According to ML-r²SCAN, La3Ni2Si2 (space group Immm) has an unscreened plasma frequency of 2.4 eV.